Properties predicted by machine learning (not calculations)

We ran ML-r2SCAN on the NiW/amorphous ZrO2 interface, interfacial oxygen 2 nm⁻² (remark: a learned potential made the glass; this method failed a lab check) and found that its effective work function is 4.28 eV.